Task: estimate the ML-r2SCAN+SOC result for La2NI2F (space group Ibam).
Answer: magnitude of the valence-band spin splitting 0.0 meV

Q: What does ML-r2SCAN+SOC give for Fe12H14CaN8 (space group P2_1/c, No. 14)?
A: The magnitude of the valence-band spin splitting is 0.0 meV.

Task: estimate the ML-r2SCAN+SOC result for ordered RuSe0.5S1.5 (space group P2_1, No. 4).
Answer: magnitude of the valence-band spin splitting 18.5 meV

Q: What does ML-r2SCAN+SOC give for Na3HfSiAuS7 (space group Imma, No. 74)?
A: The magnitude of the valence-band spin splitting is 0.0 meV.

Q: What does ML-r2SCAN+SOC give for Ag2CuP2O7 (space group C2/c)?
A: The magnitude of the valence-band spin splitting is 0.0 meV.

Task: estimate the ML-r2SCAN+SOC result for HInOF2 (space group Pbca, No. 61).
Answer: magnitude of the valence-band spin splitting 0.0 meV

Task: estimate the ML-r2SCAN+SOC result for NaCaAsO4 (space group P2/c, No. 13).
Answer: magnitude of the valence-band spin splitting 0.0 meV

Task: estimate the ML-r2SCAN+SOC result for Pt4Br7F9 (space group P2, No. 3).
Answer: magnitude of the valence-band spin splitting 26.7 meV

Task: estimate the ML-r2SCAN+SOC result for Sr7SnN6 (space group P-43m, No. 215).
Answer: magnitude of the valence-band spin splitting 0.0 meV

Task: estimate the ML-r2SCAN+SOC result for Rb4HfCr4O16 (space group C2/c, No. 15).
Answer: magnitude of the valence-band spin splitting 0.0 meV

Task: estimate the ML-r2SCAN+SOC result for YCuOS (space group P3m1).
Answer: magnitude of the valence-band spin splitting 0.0 meV

Task: estimate the ML-r2SCAN+SOC result for C7H11NO4Se (space group P-1, No. 2).
Answer: magnitude of the valence-band spin splitting 0.0 meV

Q: What does ML-r2SCAN+SOC give for C10H9NO6Fe (space group P-1, No. 2)?
A: The magnitude of the valence-band spin splitting is 0.0 meV.

Task: estimate the ML-r2SCAN+SOC result for AcHfF7 (space group P2_1, No. 4).
Answer: magnitude of the valence-band spin splitting 8.0 meV

Task: estimate the ML-r2SCAN+SOC result for Ta2NiPdSn2 (space group I-42d, No. 122).
Answer: magnitude of the valence-band spin splitting 14.2 meV

Q: What does ML-r2SCAN+SOC give for CaGaIO6 (space group P-31c)?
A: The magnitude of the valence-band spin splitting is 0.0 meV.

Q: What does ML-r2SCAN+SOC give for CsRbGa2Br8 (space group P-3)?
A: The magnitude of the valence-band spin splitting is 0.0 meV.

Q: What does ML-r2SCAN+SOC give for Ca2HfSe4 (space group I4_1md, No. 109)?
A: The magnitude of the valence-band spin splitting is 0.0 meV.

Q: What does ML-r2SCAN+SOC give for K2TlAlBr4 (space group P2/m)?
A: The magnitude of the valence-band spin splitting is 0.0 meV.

Task: estimate the ML-r2SCAN+SOC result for KAgZnP2O7 (space group P2_1/c, No. 14).
Answer: magnitude of the valence-band spin splitting 0.0 meV

Task: estimate the ML-r2SCAN+SOC result for C12H28Ni3N30O2 (space group C2, No. 5).
Answer: magnitude of the valence-band spin splitting 0.0 meV

Task: estimate the ML-r2SCAN+SOC result for ordered GeTe0.5Se0.5 (space group R-3m, No. 166).
Answer: magnitude of the valence-band spin splitting 0.0 meV

Task: estimate the ML-r2SCAN+SOC result for FrBr2F (space group Cm).
Answer: magnitude of the valence-band spin splitting 0.6 meV

Q: What does ML-r2SCAN+SOC give for Rb2Ca2BBrN6 (space group C222_1, No. 20)?
A: The magnitude of the valence-band spin splitting is 0.1 meV.